Machine-learning estimates, not calculations

| Crystal | Functional | Work of separation (WoS) [J/m2] |
|---|---|---|
| P4/nmm BaHBr(001) on Cmce P(010) | ML-estimated r²SCAN+rVV10 | 0.22 |